# Machine-learning estimates for real and hypothetical materials (not calculations)

Within ML-r2SCAN, Sc2IrGa (Fm-3m) is found to have a Pugh ratio (K/G) of 2.83.

Nb3P3Pd6Se11 (Immm) was studied in ML-r2SCAN, where its Pugh ratio (K/G) equals 2.52.

Within ML-r2SCAN, Sc3MnAlS7 (P63) is found to have a Pugh ratio (K/G) of 1.62.

ordered Zr0.5Ti1.5S3 (P-1) was studied in ML-r2SCAN, where its Pugh ratio (K/G) equals 1.46.

Te2NbCu (Fm-3m) was studied in ML-r2SCAN, where its Pugh ratio (K/G) equals 2.36.

YHf16Ir (P4/nmm) was studied in ML-r2SCAN, where its Pugh ratio (K/G) equals 2.11.

NbNiP2 (P63/mmc) was studied in ML-r2SCAN+rVV10, where its Pugh ratio (K/G) equals 1.82.

SrRh3Si2 (P6/mmm) was studied in ML-r2SCAN, where its Pugh ratio (K/G) equals 1.74.

Mg4ZrPt5 (P4/mmm) was studied in ML-r2SCAN, where its Pugh ratio (K/G) equals 2.55.

Within ML-r2SCAN+U, Al2MoO6 (Pbcn) is found to have a Pugh ratio (K/G) of 1.91.

Ta3Zn4 (I4/mmm) was studied in ML-r2SCAN, where its Pugh ratio (K/G) equals 2.23.

Within ML-r2SCAN, Y5Fe2Co2Ni (P4/mmm) is found to have a Pugh ratio (K/G) of 2.02.

Within ML-r2SCAN, MgRhIn (Pnma) is found to have a Pugh ratio (K/G) of 3.27.

Within ML-r2SCAN, SrCuGa3 (I4mm) is found to have a Pugh ratio (K/G) of 1.71.

Within ML-r2SCAN, ordered MgCa0.8Sr0.2 (P4/mmm) is found to have a Pugh ratio (K/G) of 1.71.

Within ML-r2SCAN, LaYSn (I4/mmm) is found to have a Pugh ratio (K/G) of 1.65.

Hf2V2AgGe3 (C2/m) was studied in ML-r2SCAN, where its Pugh ratio (K/G) equals 1.86.

Within ML-r2SCAN, PdAg3P2 (Pm) is found to have a Pugh ratio (K/G) of 4.41.

Within ML-r2SCAN, Ti2IrZn (Fm-3m) is found to have a Pugh ratio (K/G) of 4.24.

Within ML-r2SCAN, TmAs (Fm-3m) is found to have a Pugh ratio (K/G) of 1.39.

Within ML-r2SCAN, ScZn2Ge (P4/mmm) is found to have a Pugh ratio (K/G) of 1.42.

Ca2AgInO3S (P4/nmm) was studied in ML-r2SCAN, where its Pugh ratio (K/G) equals 2.34.

ScSnPt4Ga2 (P-6m2) was studied in ML-r2SCAN, where its Pugh ratio (K/G) equals 3.08.

Within ML-r2SCAN, RbCaVO4 (Cmcm) is found to have a Pugh ratio (K/G) of 2.11.